# Predictions of a model fitted to DFT for materials that may not exist (not calculations)

- triclinic C14H12N2O4 (#2): ML-r2SCAN0 ΔEf -0.3 eV per atom
- MnPd3Al2 (P4/mmm): ML-r2SCAN ΔEf -0.8 eV per atom
- orthorhombic Sr2Zn3Cu6Ir2Rh2 (#38): ML-r2SCAN ΔEf -0.2 eV per atom
- hexagonal Sr2W3O8 (#186): ML-r2SCAN+U ΔEf -2.4 eV per atom